Machine-learning estimates, not calculations

* rock-salt MgO(100)/chalcopyrite AgAlTe2(110) junction: ML-r2SCAN+rVV10 ideal work of separation (W_sep) 0.4 J/m²
* Pm-3m VTc(110) on P4/mmm Ba2Nb5O9(001): ML-r2SCAN+rVV10 ideal work of separation (W_sep) 2 J/m²
* hexagonal Nb2GaC(0001)/C15 YPt2(110) junction: ML-r2SCAN+rVV10 ideal work of separation (W_sep) 4.5 J/m²
* trigonal SiTe2(10-10)/cubic RhSi(100) junction: ML-r2SCAN+rVV10 ideal work of separation (W_sep) 1 J/m²
* Pna21 BiInO3(110) on Pnma Sr2Sn(001): ML-r2SCAN+rVV10 ideal work of separation (W_sep) 1.7 J/m²
* Pnma IrGe(001) on R-3m SrSn2As2(0001): ML-r2SCAN+rVV10 ideal work of separation (W_sep) 1.2 J/m²
* film of Au(111) on BiOCl(001): ML-r2SCAN+rVV10 (remark: this method failed a lab check: a work of adhesion's change between two substrates) separation work 0.4 J/m²
* P42/mnm MgF2(110) on F-43m DyNiSb(110): ML-r2SCAN+rVV10 ideal work of separation (W_sep) 1 J/m²
* B2 TiRe(100)/cubic InAs(100) junction: ML-r2SCAN+rVV10 (remark: this method failed a lab check: work of separation) ideal work of separation (W_sep) 3.3 J/m²
* rhombohedral RbErO2(0001)/cubic RbBr(100) junction: ML-r2SCAN+rVV10 ideal work of separation (W_sep) 0.2 J/m²
* cubic TaC(100)/L12 ThRh3(100) junction: ML-r2SCAN+rVV10 ideal work of separation (W_sep) 4 J/m²
* cubic BeS(110)/cubic GeTe(110) junction: ML-r2SCAN+rVV10 ideal work of separation (W_sep) 0.3 J/m²
* film of Cu3Au(111) on KCl(001): ML-r2SCAN+rVV10 (remark: this method failed a lab check: a work of adhesion's change between two substrates) separation work 0.4 J/m²
* P42/mnm ZnF2(110) on Fm-3m Rb2O(110): ML-r2SCAN+rVV10 ideal work of separation (W_sep) 1.3 J/m²
* fcc Al(100)/L21 Co2FeAl(111) junction: ML-r2SCAN+rVV10 ideal work of separation (W_sep) 4.2 J/m²
* Pm-3m RuAl(100) on P63/mmc Pt2B(10-10): ML-r2SCAN+rVV10 ideal work of separation (W_sep) 5 J/m²